## Rb3BaLiGaAgS5 (P-1)
ML-DFT-r2SCAN results
electron effective mass: 0.41 electron masses

## (112) orthorhombic Na2Pd2In surface (Immm, No. 71)
ML-r2SCAN+rVV10 results
surface energy: 0.75 J/m²

## amorphous Ni80Ca13Hf7
ML-DFT-r2SCAN results
remark: a learned potential made the glass; the modulus is about 15% above a fully relaxed glass's
Young's modulus: 91 GPa

## junction between β-Ga2O3 and β-Al0.5In0.5GaO3, (010) orientation, at the in-plane lattice constant of β-Al0.5Ga1.5O3
an ML model of a dielectric-dependent hybrid + spin-orbit coupling results
remark: this method failed a lab check
hole barrier from the first layer into the second: -0.27 eV

## tetragonal LaPt2Si2 (I4/m, No. 87), neutral Pt vacancy, Pt-rich
ML-DFT-r2SCAN results
formation energy: 2.38 eV

## glassy As64Ga8S28
ML-DFT-HSE06 results
remark: a learned potential made the glass
predicted gap without tail states: 1.84 eV

## β-Al1.5In0.25Ga0.25O3/β-Al0.25In0.25Ga1.5O3 on β-AlIn0.25Ga0.75O3(001)
an ML model of a dielectric-dependent hybrid + spin-orbit coupling results
remark: this method failed a lab check
electron barrier from the first layer into the second: -0.87 eV

## Sc2GaHfSe6 (C2/m)
ML-r2SCANh results
static dielectric constant: 21.6

## rhombohedral CsTl2Sc3F12 (R-3m, No. 166)
ML-DFT-r2SCAN results
hole mass: 10.2 m_e

## TiN(100) contact to 1L MoSSe (S side down)
ML-r2SCAN+rVV10 results
unrelaxed work of separation: 0.82 J/m²

## (10-1) monoclinic Sc2ZrC2 surface (C2/m, No. 12)
ML-DFT-r2SCAN results
work function: 3.27 eV

## ZrN(100) contact to 1L ZrS3
ML-r2SCAN+rVV10 results
unrelaxed work of separation: 2.98 J/m²

## Pm-3m NbRh3(100)/P4/nmm SnO(001) Schottky contact
ML-r2SCAN+rVV10 with HSE06 band edges results
remark: this method failed a lab check
electron barrier: -0.02 eV

## β-In0.5Ga1.5O3/β-Al1.5In0.5O3 on β-Ga2O3(010)
an ML model of a dielectric-dependent hybrid + spin-orbit coupling results
remark: this method failed a lab check
electron barrier from the first layer into the second: 1.33 eV

## P-43m Cu3VSe4(110) on P212121 BaSiO3(001)
ML-r2SCAN+rVV10 results
remark: this method failed a lab check
work of separation: 0.73 J/m²

## amorphous Zr39Te32Bi18Pb11 oxide
ML-r2SCAN with HSE06's shift results
remark: a learned potential made the glass; this method failed a lab check
predicted Tauc gap: 3.70 eV

## rhombohedral CaYbRhCl (R3m, No. 160)
ML-DFT-HSE06 results
predicted band gap: 0.00 eV

## BiSr gate electrode on a-SiO2
ML-DFT-r2SCAN results
remark: a learned potential made the glass
unrelaxed work of separation: 1.29 J/m²

## Fm-3m Al(100)/Pn-3m SiC2N4(100) Schottky contact, coincidence cell 2
ML-r2SCAN+rVV10 with HSE06 band edges results
remark: this method failed a lab check
electron barrier: 2.83 eV

## rhombohedral La2OSeF2 (R-3m, No. 166), F vacancy, in the growth that favours it most
ML-r2SCAN with HSE06 band edges results
remark: further charges may be stable
formation energy with Fermi level in mid gap: -0.35 eV

## rhombohedral Yb6YO7 (R-3, No. 148)
ML-r2SCAN+rVV10 results
shear modulus: 75 GPa

## orthorhombic B2PdRh4N3 (Cmce, No. 64)
ML-DFT-r2SCAN results
shear modulus: 88 GPa

## Fm-3m Co2FeAl(110)/P-31m SrSb2O6(10-12) stack
ML-r2SCAN+rVV10 results
remark: this method failed a lab check
work of separation: 1.93 J/m²

## P-doped Ir at 400 K
ML-DFT-r2SCAN results
free energy of segregation to grain boundaries: -1.80 eV